Machine-learning estimates, not calculations

crystal & method & work of separation [J/m2] \\
\hline
TaTe2(20-1) (C2/m)/ZrRu(110) (Pm-3m) stack & surrogate r²SCAN+rVV10 & 1.8 \\